Values estimated by a neural network (not first-principles results)

orthorhombic SrZnOS (No. 63) by ML-r²SCAN → ε_∞ 4.55